orthorhombic NiGe(101) on top of tetragonal AgGaS2(101) by ML-r2SCAN+rVV10 (remark: this method failed a lab check) => work of separation 1.41 J/m²
cubic LaRh2(111) on top of monoclinic ZrO2(11-1) by ML-r2SCAN+rVV10 (remark: this method failed a lab check) => work of separation 1.65 J/m²
fcc Au(111) on top of SnSe(100) (Pnma), lattice match 2 by ML-r2SCAN+rVV10 (remark: this method failed a lab check) => work of separation 0.86 J/m²
orthorhombic LaYO3(001) on top of tetragonal Ba2PbO4(110) by ML-r2SCAN+rVV10 (remark: this method failed a lab check) => work of separation 1.84 J/m²